Estimates from a network trained on simulations for materials that may not exist (not simulated directly).

With ML-B3LYP, we obtain for monoclinic CsHfP3Pb2O12 (C2) (remark: without LO-TO splitting) a maximum zone-center phonon frequency (no LO-TO splitting) of 1172 1/cm.
With ML-r2SCAN+rVV10, we obtain for a-Se51As38Ge11 (remark: a learned potential made the glass) a material density of 4.38 g/cm³.
Calculations on a (102)-oriented tetragonal MgScAl2 surface (P4/mmm) with ML-r²SCAN yield a surface energy per unit area of 1.24 J m-2.
With ML-r2SCANh, we obtain for tetragonal Na3P3OSe2F12 (P4/n) (remark: without LO-TO splitting) a maximum zone-center phonon frequency (no LO-TO splitting) of 1086 1/cm.
Calculations on a vacancy on the Sc sublattice (VSc) in monoclinic LaSc3O6 (C2/c) (at the allowed chemical potentials that minimize its formation energy) with ML-r2SCAN with HSE06 band edges (remark: further charges may be stable) yield a formation energy for EF in the middle of the band gap of 1.30 eV.
With ML-r2SCAN+rVV10, we obtain for amorphous Nb44Ge42La14 oxide (remark: a learned potential made the glass) an E_form of -2.53 eV per atom.
Calculations on the SrHfO3/Ba0.5Pb0.5Zr0.5Sn0.5O3 interface grown on PrScO3(001) with an ML model of a dielectric-dependent hybrid + spin-orbit coupling (remark: this method failed a lab check) yield a VBO (first layer − the second layer) of -0.68 eV.
Calculations on a VB2 (10-12) (P6/mmm)/CuGaS2 (110) (I-42d) stack with ML-r2SCAN+rVV10 with HSE06 band edges (remark: this method failed a lab check) yield a Schottky barrier height for electrons of 0.98 eV.
With ML-r2SCAN+rVV10 with HSE06 band edges, we obtain for Nb (110)/CaCO3 (10−14) a Schottky barrier height for electrons of 2.67 eV.
Calculations on ZnCr2O4 (100) (Fd-3m) with a CrN (100) (Fm-3m) overlayer with ML-r2SCAN+rVV10 (remark: this method failed a lab check) yield a work per unit area to separate the interface into two free surfaces of 2.03 J m-2.
With ML-r2SCANh, we obtain for In2YAs3 (Cc) (remark: without LO-TO splitting) a maximum zone-center phonon frequency (no LO-TO splitting) of 229 1/cm.
With ML-r²SCAN, we obtain for nickel dissolved at low concentration in tetragonal Al (I4/mmm) an enthalpy of dissolution of the solute from its elemental form of -0.75 eV.
Calculations on a (0001)-oriented trigonal Mg2HgB30C6N24 surface (P-3) with ML-r²SCAN yield an E_vac − E_VBM of 4.80 eV.
With ML-r2SCAN+rVV10, we obtain for V(110) on YAlO3(100) (orthorhombic perovskite structure) (remark: this method failed a lab check) a reversible work per unit area to separate the interface into two free surfaces of 2.29 J m-2.
With ML-HSE06, we obtain for a (11-20)-oriented rhombohedral Rb2SrCr2O8 surface (R-3m) (from the bulk band edges) an E_vac − E_VBM of 7.97 eV.
With ML-r²SCAN, we obtain for a (311)-oriented cubic FeCo surface (Fd-3m) a work function of 4.19 eV.